According to an ML model of a dielectric-dependent hybrid + SOC, β-Ga0.5Al1.5O3/β-In0.25Al0.75GaO3 grown on β-Ga2O3(−201) (remark: this method failed a lab check) has an electron barrier from the first layer into the second of -0.68 eV.
According to ML-r²SCAN+rVV10, monoclinic RbKTl2Br4 (P2/m) has a shear modulus of 7.2 GPa.
At the ML-r²SCAN+U level, trigonal MgNi2HgAuF12 (P-31c) shows a mean electron effective mass of 6.5 electron masses.
According to ML-r²SCAN, Nb and La on each other's sites in trigonal LaNb3O9 (P-3c1) (charge: 0) has an energy to exchange two nearby atoms of 3.84 eV.
According to ML-PBEsol, a (010)-oriented orthorhombic La3Pd4Pt4 surface (Immm) has a surface energy of 1.33 J/m².
At the ML-r²SCAN level, a (51-1)-oriented monoclinic Zn2Sn2SbP3 surface (C2) shows an ionization potential of 5.11 eV.
According to ML-r²SCAN+rVV10 with HSE06 band edges, Pm-3m RuAl(100) on P-43m Cu3VSe4(110) (remark: this method failed a lab check) has an electron barrier of 0.61 eV.
At the ML-r²SCAN level, a neutral nitrogen vacancy in tetragonal Hf2IrN2 (I4/mmm) (N-rich) shows a formation energy of 3.11 eV.